Machine-learning estimates, not calculations

Calculations on the 0 state of As(i) in α-quartz SiO2 with ML-predicted r2SCAN yield a migration barrier of 0.71 eV.

Calculations on substitutional selenium on the phosphorus sublattice next to an extra, interstitial beryllium atom in ZB InP with surrogate HSE06 (remark: shallow levels aren't counted) yield a position of the +3/+1 level above the VBM of 0.82 eV.